Surrogate-model predictions

[ML-estimated HSE06 hybrid DFT] sinoite (disilicon dinitride oxide), Sn-Fe pair (Sn_Si–Fe_i) (remark: shallow levels aren't counted): double donor level (+2/+1) below Ec = 6.1 eV
[surrogate HSE06 hybrid DFT] cubic indium sesquioxide, Be-Ti pair (Be_In–Ti_In) (remark: shallow levels aren't counted): double donor level (+2/+1) below Ec = 1.96 eV
[ML-HSE06 hybrid DFT] wurtzite gallium(III) nitride (P63mc, hexagonal), Sn-Li pair (Sn_Ga–Li_i) (remark: shallow levels aren't counted): transition level (+2/0) below Ec = 0.16 eV
[surrogate HSE06 hybrid DFT] beta-trisilicon tetranitride, Ge-Mn pair (Ge_Si–Mn_i) (remark: shallow levels aren't counted): double donor level (+2/+1) below Ec = 4.23 eV
[surrogate HSE06 hybrid DFT] zinc-blende AlAs (F-43m), Lu on Al's site next to interstitial Be (remark: shallow levels aren't counted): transition level (+2/0) below Ec = 0.93 eV
[ML-HSE06 hybrid DFT] low quartz (silicon dioxide), F-Li pair (F_O–Li_i) (remark: shallow levels aren't counted): transition level (0/−2) below Ec = 0.12 eV
[ML-predicted HSE06 hybrid DFT] zirconium orthosilicate (I41/amd, tetragonal), Be-F pair (Be_Si–F_i) (remark: shallow levels aren't counted): triple acceptor level (−2/−3) below Ec = 3.51 eV
[surrogate HSE06 hybrid DFT] o-hafnium dioxide (Pca21, orthorhombic), Mg-P pair (Mg_Hf–P_Hf) (remark: shallow levels aren't counted): transition level (−1/−3) below Ec = 1.56 eV
[surrogate HSE06 hybrid DFT] InGaZnO4 (P2/m), Al on Ga's site next to K on In's site, an ordered alloy (remark: shallow levels aren't counted): acceptor level (0/−1) below Ec = 2.09 eV
[ML-predicted HSE06 hybrid DFT] cubic calcium difluoride, Ge-La pair (Ge_Ca–La_Ca) (remark: shallow levels aren't counted): double acceptor level (−1/−2) below Ec = 0.4 eV
[ML-predicted HSE06 hybrid DFT] tetragonal strontium titanium oxide (I4/mcm, tetragonal), Ga-Ga pair (Ga_Sr–Ga_Sr) (remark: shallow levels aren't counted): transition level (0/−2) below Ec = 0.18 eV
[ML-HSE06 hybrid DFT] rhombohedral perovskite lanthanum aluminum oxide, In-Mg pair (In_Al–Mg_Al) (remark: shallow levels aren't counted): donor ionization energy (+1/0) = 5 eV
[ML-HSE06 hybrid DFT] wurtzite ZnO (P63mc), interstitial Mn next to interstitial Mn (remark: shallow levels aren't counted): double donor level (+2/+1) below Ec = 0.74 eV
[ML-predicted HSE06 hybrid DFT] anatase (titania), Sn-F pair (Sn_Ti–F_i) (remark: shallow levels aren't counted): acceptor level (0/−1) below Ec = 2.56 eV
[ML-estimated HSE06 hybrid DFT] hafnium zirconate (Pc, monoclinic), N-vacancy pair (N_O–V_Zr), alloy in an ordered configuration (remark: shallow levels aren't counted): transition level (−3/−5) below Ec = 2.55 eV
[ML-HSE06 hybrid DFT] zinc-blende GaAs (F-43m), Cl on As's site next to Sn on Ga's site (remark: shallow levels aren't counted): transition level (+1/−1) below Ec = 0.05 eV
[ML-estimated HSE06 hybrid DFT] alpha-Al2O3 (R-3c), Nb on Al's site next to interstitial Cr (remark: shallow levels aren't counted): transition level (+4/+3) below Ec = 5.43 eV
[surrogate HSE06 hybrid DFT] zinc-blende cadmium(II) telluride (F-43m, cubic), As-Mo pair (As_Cd–Mo_Cd) (remark: shallow levels aren't counted): double donor level (+2/+1) below Ec = 1.02 eV
[estimated HSE06 hybrid DFT] 2H-aluminium nitride, Ca-Si pair (Ca_Al–Si_N) (remark: shallow levels aren't counted): transition level (+4/+2) below Ec = 4.36 eV
[estimated HSE06 hybrid DFT] cubic boron monoarsenide (F-43m, cubic), Ag-S pair (Ag_B–S_As) (remark: shallow levels aren't counted): donor ionization energy (+1/0) = 1.6 eV